# Predictions of a model fitted to DFT for possibly hypothetical materials (not simulated directly)

Within ML-HSE06, LiAlGeAs₂ [Pnma] is found to have a predicted electronic band gap of 1.01 eV.
Within ML-r2SCAN, amorphous Ti68Si29Y3 oxide (remark: a learned potential made the glass) is found to have a predicted electronic gap counting tail states of 2.95 eV.
the hexagonal MoC(112̄0)/hexagonal BeO(101̄0) interface was studied in ML-r2SCAN+rVV10 with HSE06 band edges (remark: this method failed a lab check), where its Schottky barrier Φn equals 5.00 eV.
Within ML-r2SCAN, Nd₂CdGe₂ [P4/mbm] is found to have a modulus of rigidity of 46.3 GPa.
Within ML-r2SCAN, the (111) face of Os₂Pt₆BeSi₃ [Cmmm] is found to have a work function of 5.01 eV.
Within ML-r2SCAN+U, TiSO₄ [Cmcm] (remark: without LO-TO splitting) is found to have an ω_max(Γ) of 1111 1/cm.
Ru(101̄1)/SnS₂ monolayer was studied in ML-r2SCAN+rVV10, where its work per unit area to rigidly separate the interface equals 7.18 J m-2.
Within ML-r2SCAN with hybrid band edges, after melting in r2SCAN, amorphous Al2Ti2O7 on Si (remark: this method failed a lab check) is found to have a CBO (Al₂Ti₂O₇ relative to Si) of 0.43 eV.
Within ML-HSE06, the (001) face of K₂NaTeO₄ [P1] (from the bulk band edges) is found to have an IP of 3.95 eV.
Within ML-r2SCAN with HSE06's shift, amorphous (SnO₂)₀.₆₈₄(La₂O₃)₀.₂₁₁(In₂O₃)₀.₁₀₅ (remark: a learned potential made the glass; this method failed a lab check) is found to have a predicted Tauc gap energy ET of 3.13 eV.
Within ML-r2SCAN, ZrNF [P2₁/c] is found to have a predicted electronic band gap of 2.57 eV.
Ti₂W₂C₃ [R3̄m] was studied in ML-r2SCAN, where its predicted electronic band gap equals 0.00 eV.
Within ML-r2SCAN with hybrid band edges, amorphous Ta0.8Si0.2O1.46N0.63 on InGaAs2 (remark: a learned potential made the glass; this method failed a lab check) is found to have a CBO (Ta₀.₈Si₀.₂O₁.₄₆N₀.₆₃ relative to InGaAs₂) of 1.69 eV.
amorphous Zr₀.₉Al₀.₁O₁.₉₅ on a 4H-SiC substrate was studied in ML-r2SCAN with hybrid band edges (remark: a learned potential made the glass; this method failed a lab check), where its CBO (Zr₀.₉Al₀.₁O₁.₉₅ relative to 4H-SiC) equals 0.41 eV.
The N_O defect in Sr₂ScSbO₆ [P2₁/c] (in the growth that favours it most) was studied in ML-r2SCAN with HSE06 band edges (remark: further charges may be stable), where its defect formation energy at mid-gap equals 2.70 eV.
Within ML-r2SCAN+D3, amorphous Ge32S63Te5 (remark: a learned potential made the glass) is found to have a predicted band gap (tail states excluded) of 2.13 eV.
Within ML-r2SCAN+rVV10, amorphous Si54Zr22Y13Al11 oxynitride with 15% N (remark: a learned potential made the glass) is found to have an E of 106 GPa.
Within ML-r2SCAN, Ca₂Co₂Ir₃Te₄ [Fmmm] is found to have a plasma frequency ωp of 1.89 eV.
The N_O defect in MgPdPt₂O₆ [Cmmm] was studied in ML-HSE06 (remark: further charges may be stable), where its (0/−) level relative to the valence band maximum equals 1.03 eV.
P2ZnSiSe2S2 [Fmm2] was studied in ML-r2SCAN, where its static dielectric constant ε0 equals 8.1.
amorphous Zr57Al43 oxynitride with 50% N was studied in ML-r2SCAN (remark: a learned potential made the glass), where its static relative permittivity equals 21.0.
Pb(111) on a brookite-type TiO₂(110) substrate was studied in ML-r2SCAN+rVV10 with HSE06 band edges, where its Schottky barrier Φn equals 0.43 eV.
Within ML-r2SCAN, the (110) face of Si₂ON₂ [Iba2] is found to have a surface energy γ of 2.19 J m-2.
Ru in dilute solid solution in Pt [Fm3̄m] was studied in ML-r2SCAN, where its solution enthalpy referenced to the pure solute element equals -0.08 eV.